Machine-learning estimates, not calculations

LiI(110) with an AgLaOS(102) overlayer
functional: ML-r²SCAN+rVV10
work of separation W$_{sep}$: 0.68 J/m2